Estimated by a model fitted to DFT

Compound	Space group	Case	Functional	Remark	Result
monoclinic HfO2	-	Cd on Hf's site next to Sn on Hf's site	ML-predicted HSE06	-	binding energy of the complex formed via Cd_Hf(+1) + Sn_Hf(0) → Cd_Hf–Sn_Hf(+1) 0.2 eV
α-Al2O3	-	Ge on the Al site paired with W in place of one Al atom	ML-estimated HSE06	shallow levels aren't counted	ε(-2/-3) above the valence band maximum 7.59 eV
4H-SiC	P63mc	nearest-neighbour configuration of the Si_C substitutional defect and an extra Cu atom between lattice sites	ML-estimated HSE06	shallow levels aren't counted	position of the 0/-1 level above the VBM 2.69 eV